Predictions of a model fitted to DFT for real and hypothetical materials (not simulated directly)

[ML-DFT (r2SCAN)] SrIrAg [Imma]: spin polarization at EF = -9 %